formula  symmetry  system  method  remark  result
tetragonal RbLiTe  P4/nmm  (104) surface plane  an ML model of the study of adsorption in HSE06+D4 (starting from r²SCAN's structures)  -  adsorption energy of F by HSE06+D4 -0.12 eV
crystalline Ta3WC4 on amorphous Al2O3 with 2 O/nm² between them  -  -  ML-r²SCAN  a learned potential made the glass  unrelaxed work of separation 2.88 J/m²
glassy Sb₀.₅₈Te₀.₃₂Si₀.₀₅Se₀.₀₅  -  -  ML-r²SCAN+rVV10  a learned potential made the glass  Young's modulus 24.6 GPa
monoclinic Y₂O₂S (yttrium oxysulfide)  C2/m  -  ML-r²SCAN+rVV10  -  bulk modulus 116 GPa
rhombohedral Co₁₆AsP₇H₈O₃₂  R3̄m  -  ML-r²SCAN+U  -  predicted band gap 2.88 eV
hexagonal KCrO₂ (potassium chromite)  P6₃/mmc  at a temperature of 300 K  ML-r²SCAN+U  -  isotopically pure lattice thermal conductivity 23.2 W/(m K)
orthorhombic Bi₂Se₃ (bismuth selenide)  Pnma  I-on-Se substitution (I_{Se}), optimal growth conditions for forming the defect  ML-r²SCAN+rVV10 with HSE06 band edges  further charges may be stable  formation energy with Fermi level in mid gap 0.37 eV
junction between GaP₀.₅₆₂₅As₀.₄₃₇₅ and Al₀.₉₃₇₅In₀.₀₆₂₅As grown on GaSb(001)  -  -  ML-HSE06 + SOC  this method failed a lab check  electron barrier from the first layer into the second 0.40 eV